Surrogate-model predictions for real and hypothetical materials (not first-principles results)

With ML-DFT (r2SCAN), we obtain for monoclinic Ba3Si2O7 (P21/c, #14) (temperature: 300 K) an isotope-pure lattice thermal conductivity (LTC) of 1.14 W/mK.
Calculations on Ir3Zn on amorphous Al2O3 with ML-DFT (r2SCAN) (remark: a learned potential made the glass) yield a work of separation with slabs frozen at the interface geometry of 1.40 J/m2.
Calculations on K(110)/β-gallia-structured Al2O3(100) with ML-r²SCAN+rVV10 (remark: this method failed a lab check) yield an interface separation energy of 0.23 J/m2.
With ML-r²SCAN+rVV10 with HSE06 band edges, we obtain for monolayer α-In2Se3 (octahedral In down) on WSi2(110) (remark: this method failed a lab check) an electron barrier height of -0.48 eV.